non-crystalline S<sub>43</sub>Ge<sub>36</sub>Si<sub>11</sub>Se<sub>10</sub> | ML-r2SCAN+D3 (remark: a learned potential made the glass) | predicted bandgap energy with band tails omitted: 1.8 eV
non-crystalline Al<sub>2</sub>O<sub>3</sub>-La<sub>2</sub>O<sub>3</sub>-SiO<sub>2</sub>-Ta<sub>2</sub>O<sub>5</sub> (16.5 mol% SiO<sub>2</sub>, 14.7 mol% La<sub>2</sub>O<sub>3</sub> and 4.6 mol% Ta<sub>2</sub>O<sub>5</sub>, balance Al<sub>2</sub>O<sub>3</sub>) | ML-HSE06 (remark: a learned potential made the glass) | predicted band gap E<sub>g</sub> including band-tail states: 5.4 eV
non-crystalline Se<sub>42</sub>Ge<sub>30</sub>V<sub>28</sub> | ML-r2SCAN+D3 (remark: a learned potential made the glass) | predicted bandgap energy with band tails omitted: 1.6 eV
non-crystalline Te<sub>49</sub>Ge<sub>30</sub>As<sub>21</sub> | ML-r2SCAN+D3 (remark: a learned potential made the glass) | predicted bandgap energy with band tails omitted: 1.0 eV
amorphous Si67Sr33 oxynitride with 30% N | ML-r2SCAN (remark: a learned potential made the glass) | predicted band gap E<sub>g</sub> including band-tail states: 3.3 eV
non-crystalline Al<sub>2</sub>O<sub>3</sub>-TiO<sub>2</sub>-SiO<sub>2</sub> (32 mol% TiO<sub>2</sub> and 8 mol% SiO<sub>2</sub>, balance Al<sub>2</sub>O<sub>3</sub>) | ML-r2SCAN (remark: a learned potential made the glass) | predicted band gap E<sub>g</sub> including band-tail states: 3.2 eV
non-crystalline S<sub>44</sub>Si<sub>40</sub>Ge<sub>16</sub> | ML-HSE06 (remark: a learned potential made the glass) | predicted bandgap energy with band tails omitted: 2.3 eV
non-crystalline Ge<sub>40</sub>Si<sub>21</sub>S<sub>21</sub>Se<sub>18</sub> | ML-HSE06 (remark: a learned potential made the glass) | predicted bandgap energy with band tails omitted: 1.8 eV
amorphous As81Al19 oxynitride with 26% N | ML-r2SCAN (remark: a learned potential made the glass) | predicted band gap E<sub>g</sub> including band-tail states: 2.7 eV
amorphous As43Ga22S25Se10 | ML-HSE06 (remark: a learned potential made the glass) | predicted bandgap energy with band tails omitted: 2.1 eV
non-crystalline Sb<sub>52</sub>As<sub>19</sub>Si<sub>17</sub>Te<sub>12</sub> | ML-HSE06 (remark: a learned potential made the glass) | predicted bandgap energy with band tails omitted: 1.3 eV
non-crystalline Sr<sub>0.39</sub>Si<sub>0.34</sub>La<sub>0.27</sub>O<sub>0.83</sub>N<sub>0.43</sub> | ML-r2SCAN (remark: a learned potential made the glass) | predicted band gap E<sub>g</sub> including band-tail states: 2.5 eV
amorphous Ge5As4Te82Se9 | ML-r2SCAN+D3 (remark: a learned potential made the glass) | predicted bandgap energy with band tails omitted: 0.9 eV
non-crystalline S<sub>59</sub>Ge<sub>25</sub>Si<sub>16</sub> | ML-r2SCAN+D3 (remark: a learned potential made the glass) | predicted bandgap energy with band tails omitted: 2.3 eV
non-crystalline Te<sub>68</sub>Al<sub>17</sub>Se<sub>15</sub> | ML-HSE06 (remark: a learned potential made the glass) | predicted bandgap energy with band tails omitted: 1.4 eV
non-crystalline Ta<sub>0.82</sub>Mg<sub>0.18</sub>O<sub>1.31</sub>N<sub>0.62</sub> | ML-HSE06 (remark: a learned potential made the glass) | predicted band gap E<sub>g</sub> including band-tail states: 3.3 eV
non-crystalline Te<sub>58</sub>As<sub>27</sub>Si<sub>15</sub> | ML-r2SCAN+D3 (remark: a learned potential made the glass) | predicted bandgap energy with band tails omitted: 1.2 eV
non-crystalline Si<sub>0.37</sub>Ta<sub>0.33</sub>Sr<sub>0.3</sub>O<sub>1.29</sub>N<sub>0.38</sub> | ML-r2SCAN (remark: a learned potential made the glass) | predicted band gap E<sub>g</sub> including band-tail states: 3.0 eV
amorphous Si54Mg46 oxynitride with 28% N | ML-r2SCAN (remark: a learned potential made the glass) | predicted band gap E<sub>g</sub> including band-tail states: 3.3 eV
non-crystalline Te<sub>47</sub>As<sub>34</sub>Ge<sub>19</sub> | ML-HSE06 (remark: a learned potential made the glass) | predicted bandgap energy with band tails omitted: 1.4 eV
non-crystalline SiO<sub>2</sub>-Ta<sub>2</sub>O<sub>5</sub>-Sc<sub>2</sub>O<sub>3</sub> (13.2 mol% Ta<sub>2</sub>O<sub>5</sub> and 12.6 mol% Sc<sub>2</sub>O<sub>3</sub>, balance SiO<sub>2</sub>) | ML-HSE06 (remark: a learned potential made the glass) | predicted band gap E<sub>g</sub> including band-tail states: 5.3 eV
non-crystalline Sc<sub>2</sub>O<sub>3</sub>/La<sub>2</sub>O<sub>3</sub>-doped SiO<sub>2</sub> (11.8 mol% Sc<sub>2</sub>O<sub>3</sub> and 5.9 mol% La<sub>2</sub>O<sub>3</sub>) | ML-r2SCAN (remark: a learned potential made the glass) | predicted band gap E<sub>g</sub> including band-tail states: 4.4 eV
non-crystalline Se<sub>57</sub>Ge<sub>19</sub>As<sub>13</sub>Si<sub>11</sub> | ML-r2SCAN+D3 (remark: a learned potential made the glass) | predicted bandgap energy with band tails omitted: 1.7 eV
non-crystalline Se<sub>57</sub>Te<sub>27</sub>Si<sub>11</sub>Ga<sub>5</sub> | ML-r2SCAN+D3 (remark: a learned potential made the glass) | predicted bandgap energy with band tails omitted: 1.3 eV
non-crystalline Y<sub>2</sub>O<sub>3</sub>-MgO-Ga<sub>2</sub>O<sub>3</sub>-TiO<sub>2</sub> (22.9 mol% Y<sub>2</sub>O<sub>3</sub>, 20 mol% Ga<sub>2</sub>O<sub>3</sub> and 14.3 mol% TiO<sub>2</sub>, balance MgO) | ML-HSE06 (remark: a learned potential made the glass) | predicted band gap E<sub>g</sub> including band-tail states: 4.6 eV
non-crystalline La<sub>2</sub>O<sub>3</sub>-SiO<sub>2</sub>-TiO<sub>2</sub> (40 mol% SiO<sub>2</sub> and 17.1 mol% TiO<sub>2</sub>, balance La<sub>2</sub>O<sub>3</sub>) | ML-r2SCAN (remark: a learned potential made the glass) | predicted band gap E<sub>g</sub> including band-tail states: 3.8 eV
non-crystalline As<sub>46</sub>Se<sub>36</sub>Ga<sub>11</sub>S<sub>7</sub> | ML-HSE06 (remark: a learned potential made the glass) | predicted bandgap energy with band tails omitted: 2.0 eV
amorphous As18S71Ge11 | ML-r2SCAN+D3 (remark: a learned potential made the glass) | predicted bandgap energy with band tails omitted: 2.2 eV
non-crystalline S<sub>58</sub>As<sub>33</sub>Te<sub>9</sub> | ML-HSE06 (remark: a learned potential made the glass) | predicted bandgap energy with band tails omitted: 2.3 eV
amorphous Si13Ge4S83 | ML-r2SCAN+D3 (remark: a learned potential made the glass) | predicted bandgap energy with band tails omitted: 2.6 eV
non-crystalline Ta<sub>0.42</sub>Si<sub>0.36</sub>La<sub>0.22</sub>O<sub>1.05</sub>N<sub>0.7</sub> | ML-HSE06 (remark: a learned potential made the glass) | predicted band gap E<sub>g</sub> including band-tail states: 3.6 eV
non-crystalline Se<sub>70</sub>S<sub>17</sub>Si<sub>13</sub> | ML-HSE06 (remark: a learned potential made the glass) | predicted bandgap energy with band tails omitted: 2.5 eV